Approximate values: calculated results with some random noise added.

As for an amorphous Ti0.50Si0.50 contact on Si (sample 24) with Se in place of the Si atom at site 12 in the film (adjacent to 5 Ti and 3 Si), the change in electron Schottky barrier height with approximate r2SCAN (VASP, relaxed) comes out at about 0.1 eV.
Approximate r2SCAN with hybrid band edges predicts the valence band offset (barrier for holes) for the interface between Si0.6Dy0.4O1.54N0.17 and GaN (remark: a learned potential made the glass; 4f levels left out) to be 0.48 eV.
For the CBM of the top layer relative to the bottom layer of SnO/CdBr2 bilayer, approximate r2SCAN+rVV10 with HSE06 band edges yields 0.93 eV.
In approximate r2SCAN, the minimum segregation energy associated with Sn in the Rh matrix (T = 400 K) is about -0.8 eV.
The approximate r2SCAN functional places the impurity energy in bulk Si0.75Ge0.25 relative to bulk silicon for Li_i at the Si0.75Ge0.25/Si(001) heterointerface (1.69 × 10¹⁴ atoms per square centimeter) (remark: the alloy is an ordered stand-in) at about -0.1 eV.
For the In-S pair (In_Ga–S_O) in β-gallium(III) oxide (C2/m), we find the approximate r2SCAN minimum computed energy of the pair at 3.65 Å relative to the pair at its shortest separation (total charge 0) to be about -0.3 eV.
System: interfacial Sb occupying As or P lattice sites in the In0.5Ga0.5P/GaAs(001) heterostructure (0.78 × 10¹⁴ atoms per square centimeter); functional: approximate r2SCAN; energy of segregation to the interface from within In0.5Ga0.5P: about -0.07 eV.
In approximate r2SCAN, the E_form(vacancy) associated with V_Ni-mediated Ti_Ni diffusion in nickel is about 1.60 eV.
Approximate r2SCAN puts the migration barrier height along [1 -1 0] for V_Ge-mediated Al_Ge diffusion in germania (P4_2/mnm, rutile, charge state -5) (remark: The guest and the vacancy have formal charges of one sign, so they may repel, and be kept together only by the definition) at about 2.75 eV.
